Neural-network predictions for possibly hypothetical materials (not calculations).

We ran ML-r2SCAN+rVV10 on Sr2CuN2 (space group I4/mmm, No. 139) and found that its unscreened Drude plasma frequency ħω_p is 1.78 eV. We ran ML-r²SCAN on Ce2Ti2Ni5MoC6 (space group Cm) and found that its unscreened Drude plasma frequency ħω_p is 1.68 eV. We ran ML-r²SCAN on CaPdZnAs2 (space group I-4m2) and found that its unscreened Drude plasma frequency ħω_p is 3.74 eV. We ran ML-r²SCAN on Ca5Y2Ag9Pd4Rh2 (space group P4/mmm) and found that its unscreened Drude plasma frequency ħω_p is 4.01 eV.